# Predictions of a model fitted to DFT

Q: What does ML-r2SCAN with hybrid band edges give for the interface between a-ScBO₃ and 4H-SiC (remark: a learned potential made the glass; this method failed a lab check)?
A: The electron barrier is 1.54 eV.

Task: estimate the ML-r2SCAN with hybrid band edges result for the interface between a-Hf₀.₉Dy₀.₁O₁.₉₅ and InGaSb₂ (remark: a learned potential made the glass; this method failed a lab check; 4f levels left out).
Answer: electron barrier 2.96 eV